| compound | method | remark | electron barrier from the first layer into the second [eV] |
|---|---|---|---|
| Si0.25Ge0.71875Sn0.03125–Si0.59375Ge0.40625 heterointerface, coherently strained to (001)-oriented Si0.6875Ge0.3125 | ML-HSE06 with spin–orbit coupling | this method failed a lab check | -0.13 |
| GaAs0.6875P0.3125–Al0.1875Ga0.8125As0.3125P0.6875 heterointerface, coherently strained to (001)-oriented GaAs | ML-HSE06 with spin–orbit coupling | this method failed a lab check | -0.03 |
| CdS0.375Se0.5625Te0.0625–Hg0.25Cd0.75Se heterointerface, coherently strained to (001)-oriented ZnTe | ML-HSE06 with spin–orbit coupling | this method failed a lab check | -0.39 |
| In0.6875Al0.3125As0.375P0.625/AlAs0.125Sb0.875 on GaSb(001) | ML-HSE06 with spin–orbit coupling | this method failed a lab check | 0.74 |